Estimated by a model fitted to DFT

crystal, space group, system, method, remark, result
alpha-quartz O2Si, "P3_221, trigonal", O vacancy defect neighboring I replacing O, ML-DFT-HSE06, shallow levels aren't counted, donor ionization energy (0/+1) 2.06 eV
baddeleyite-type HfO2, -, F replacing O neighboring C replacing Hf, estimated DFT-HSE06, shallow levels aren't counted, (-3/-1) level relative to the valence band maximum 4.72 eV
HfZrO4, Pc, "La on Hf's site next to Mg on Zr's site, an ordered alloy", surrogate DFT-HSE06, shallow levels aren't counted, (0/+1) level relative to the valence band maximum 0.68 eV
alpha-Al2O3, "R-3c, rhombohedral", Li replacing Al neighboring Be replacing Al, surrogate DFT-HSE06, -, "E_bind (Be(Al)^{+1} + Li(Al)^{+1} -> (Be(Al)–Li(Al))^{+2}, energy released on pairing) 0.53 eV"